Rough figures, taken from calculations and perturbed at random.

As for F on O's site next to interstitial H in alpha-Al2O3 (R-3c), the binding energy E$_{b}$ (> 0 is attractive) for neutral defects with approximate HSE06 comes out at 4.2 eV.
For reference, the approximate r²SCAN vacancy formation energy E$_{f}$ for Mo migration by the vacancy mechanism in Nb (Im-3m, bcc, on Nb's site, paired with a vacancy of Nb) is 2.68 eV.
Q: What is the approximate HSE06 binding energy E$_{b}$ (> 0 is attractive) for neutral defects for a substitutional indium impurity adjacent to the cobalt interstitial in diamond cubic Si (Fd-3m)? A: 1.14 eV.
Approximate HSE06 puts the charge-state transition level (1-/3-) under the CBM for substitutional aluminum on the hafnium site adjacent to substitutional tin on the hafnium site in monoclinic HfO$_{2}$ at about 1.00 eV.
The binding energy E$_{b}$ (> 0 is attractive) for neutral defects that approximate HSE06 assigns to carbon on the silicon site adjacent to substitutional germanium on the silicon site in 4H-SiC is about -0.2 eV.
The vacancy formation energy E$_{f}$ for vacancy-assisted diffusion of substitutional zirconium on nickel sites in cubic Ni (Fm-3m, fcc), according to approximate r²SCAN, is about 1.5 eV.
[approximate r²SCAN+rVV10] The separation work for Nb-ended Nb$_{2}$AlC(0001) covered by Sr(001) is about 2.15 J m⁻².
With the approximate r²SCAN (VASP, relaxed, cells: 2) functional, the electron SBH shift for substitutional B on Si site 4 (3 Ti, 2 Ge and 2 Si neighbors) in the amorphous Ti$_{0.50}$(Si,Ge)0.50 contact layer on Si$_{0.5}$Ge$_{0.5}$ (sample 4) works out to about -0.09 eV.
Approximate r²SCAN 3D migration barrier for Br migration by the interstitial mechanism in TiO2 (P42/mnm, rutile, charge -1) (remark: In r2SCAN another form that isn't compact lies up to 0.2 eV below the one that the barrier counts from; The lowest form's or the saddle's largest moves, in the smaller cell and then in HSE06, add up to over 0.8 Å, so HSE06's value is less sure): 1.57 eV.
For the binding energy E$_{b}$ (> 0 is attractive) for Zn$_{Ga}$[1-] + V$_{Ga}$[2-] ⇌ (Zn$_{Ga}$-V$_{Ga}$)[3-] of Zn on Ga's site next to a vacancy of Ga in wurtzite GaN (P63mc) (remark: Zn_Ga–v_Ga can rearrange into a lower defect), approximate HSE06 yields -0.45 eV.
Note on the B-for-Si substitution at plane 2, site 2 (4-fold coordinated by Si) in a-Ti$_{0.50}$Si$_{0.50}$-on-Si contact sample 10: segregation energy E$_{seg}$ from the bulk with approximate HSE06 + SOC is -0.72 eV.
We consider 1L-WTe$_{2}$/1L-MoS$_{2}$ (remark: this method failed a lab check: barrier for holes), for which the approximate r²SCAN+rVV10 with HSE06 band edges valence band discontinuity ΔE$_{v}$ (positive if higher in MoS$_{2}$) is -1.11 eV.
Note that the approximate r²SCAN charge-state transition level (0/1-) referenced to the VBM for a vacancy of Si next to interstitial F in diamond cubic Si (Fd-3m) is 0.96 eV.
The predicted valence band discontinuity ΔE$_{v}$ (positive if higher in GaTe) for 1L-SnSe$_{2}$/1L-GaTe (remark: this method failed a lab check: barrier for holes), using approximate r²SCAN+rVV10 with HSE06 band edges, is about 0.5 eV.
